SrC$_{2}$O$_{2}$Br$_{2}$ (R3c) | ML-DFT-r2SCAN | splitting between the lowest and second-lowest conduction bands 0.01 eV
SrPb2S3 (C2/m) | ML-r²SCAN+rVV10 | splitting between the lowest and second-lowest conduction bands 0.47 eV